At the ML-r²SCAN level, AsS5Sc5 (C2/m, #12) shows a formation energy per atom of -2.09 eV/atom.
According to ML-r²SCAN, Ge5Ni3Sr2 (Pmm2, #25) has a formation energy per atom of -0.46 eV/atom.
At the ML-r²SCAN level, BaCu2TiS4 (I222) shows a formation energy per atom of -1.28 eV/atom.
At the ML-r²SCAN level, P3TeO9 (Cc) shows a formation energy per atom of -1.92 eV/atom.
At the ML-r²SCAN level, BCrSi (Pnnm, #58) shows a formation energy per atom of -0.15 eV/atom.
According to ML-r2SCAN+rVV10, BrCl4P (P4/nmm, #129) has a formation energy per atom of -0.70 eV/atom.
At the ML-r2SCAN+rVV10 level, PtSb2Sr4 (I-42d, #122) shows a formation energy per atom of -1.10 eV/atom.
At the ML-r²SCAN level, B4Be2GeO28Si5Sr8 (P1, #1) shows a formation energy per atom of -3.06 eV/atom.
At the ML-r²SCAN level, AlGaMgSb (F-43m, #216) shows a formation energy per atom of 0.04 eV/atom.
At the ML-r2SCAN+rVV10 level, Y6Ge2Sb6As4S3 (P-42m) shows a formation energy per atom of -1.18 eV/atom.
At the ML-r2SCAN+U level, B2BaO6Zr (P-1, #2) shows a formation energy per atom of -3.24 eV/atom.
At the ML-r2SCAN+rVV10 level, MgYAgTe3 (Cmcm) shows a formation energy per atom of -1.01 eV/atom.